| crystal | functional | remark | ΔEf [eV/atom] |
|---|---|---|---|
| a-Co0.65Hf0.27W0.08 | ML-r²SCAN | a learned potential made the glass | -0.03 |
| melt-quenched amorphous Si0.16Te0.74Se0.1 | ML-r2SCAN+rVV10 | a learned potential made the glass | 0.01 |